Machine-learning estimates, not calculations

When a P4_2/mnm TiO2(100)/P2_1/m ZrSe3(001) junction is calculated with ML-predicted r2SCAN+rVV10, the work of separation is 0.23 J m⁻².
When an I4/mcm CuAl2(101)/P4/nmm CaHBr(001) junction is calculated with ML-predicted r2SCAN+rVV10 (remark: this method failed a lab check: work of separation), the work of separation is 0.19 J m⁻².
When a P4/mmm TiAl(110)/P6_3/mmc CuAlO2(10-10) junction is calculated with ML-predicted r2SCAN+rVV10 (remark: this method failed a lab check: work of separation), the work of separation is 1.69 J m⁻².
When a P6_3/mmc AlTi4N3(0001)/Cmc2_1 Sr2Nb2O7(010) junction is calculated with ML-predicted r2SCAN+rVV10 (remark: this method failed a lab check: work of separation), the work of separation is 2.72 J m⁻².
We ran ML-predicted r2SCAN+rVV10 on I4/m Nb4N5(100) on R-3m PtCoO2(01-12) and found that its work of separation is 2.06 J m⁻².
We ran ML-predicted r2SCAN+rVV10 on Pm-3m YPt3(100) on I-42d CdGeAs2(100) (remark: this method failed a lab check: work of separation) and found that its work of separation is 2.83 J m⁻².
When a Fm-3m LuS(100)/Fd-3m La2Zr2O7(110) junction is calculated with ML-predicted r2SCAN+rVV10 (remark: this method failed a lab check: work of separation), the work of separation is 1.13 J m⁻².
We ran ML-predicted r2SCAN+rVV10 on Cmcm TiSi2(021) on Pm-3m YAg(110) and found that its work of separation is 2.81 J m⁻².
When a Pna2_1 ZnGeN2(100)/P-1 HfZrO4(101) [baddeleyite (-101)] junction is calculated with ML-predicted r2SCAN+rVV10, the work of separation is 2.22 J m⁻².
We ran ML-predicted r2SCAN+rVV10 on an I4/mcm Mo5Ge3(110)/P6/mmm YCo5(0001) junction and found that its work of separation is 4.04 J m⁻².
When Be(0001) bonded to In2O3(11−20) (corundum type) is calculated with ML-predicted r2SCAN+rVV10 (remark: this method failed a lab check: a work of adhesion's change between two substrates), the work of separation is 2.17 J m⁻².
We ran ML-predicted r2SCAN+rVV10 on Ba(110) bonded to B-terminated aluminium diboride-structured ScB2(0001) (remark: this method has passed no lab check, and failed one on pairs that react) and found that its work of separation is 3.11 J m⁻².
We ran ML-predicted r2SCAN+rVV10 on a R-3m Sr2NBr(10-14)/P-3m1 SrMg2N2(0001) junction and found that its work of separation is 0.59 J m⁻².
We ran ML-predicted r2SCAN+rVV10 on NiAl(110) bonded to lithium metasilicate-structured Li2SiO3(100) (remark: this method failed a lab check: a work of adhesion's change between two substrates) and found that its work of separation is 0.55 J m⁻².
We ran ML-predicted r2SCAN+rVV10 on Pnma GdAlO3(100) on P3121 Te(10-10) and found that its work of separation is 0.32 J m⁻².
When a Fm-3m VH2(111)/Fm-3m ZrB12(111) junction is calculated with ML-predicted r2SCAN+rVV10, the work of separation is 4.76 J m⁻².
When I4/mcm Nb5Si3(110) on P6/mmm YSi2(11-20) is calculated with ML-predicted r2SCAN+rVV10, the work of separation is 3.33 J m⁻².
When C2/m Pt3Si(110) on P63/mmc Hf(0001) is calculated with ML-predicted r2SCAN+rVV10, the work of separation is 5.43 J m⁻².
We ran ML-predicted r2SCAN+rVV10 on a R-3m Bi2Se3(0001)/P4_2/nmc HfO2(101) junction and found that its work of separation is 0.29 J m⁻².
We ran ML-predicted r2SCAN+rVV10 on a Pbam Ru5Si3(110)/Fm-3m AgCl(110) junction (remark: this method failed a lab check: work of separation) and found that its work of separation is 1.88 J m⁻².
When Sr(111) bonded to Re-terminated rhenium diboride-structured ReB2(0001) is calculated with ML-predicted r2SCAN+rVV10 (remark: this method has passed no lab check, and failed one on pairs that react), the work of separation is 2.03 J m⁻².
We ran ML-predicted r2SCAN+rVV10 on a P6_222 NbGe2(10-10)/I4/mcm Zr2Ni(211) junction and found that its work of separation is 3.76 J m⁻².
When a P6/mmm HfB2(0001)/Fm-3m Ir(111) junction is calculated with ML-predicted r2SCAN+rVV10, the work of separation is 6.34 J m⁻².
When Cmc21 ZrGeTe4(010) on F-43m GaP(100) is calculated with ML-predicted r2SCAN+rVV10, the work of separation is 0.3 J m⁻².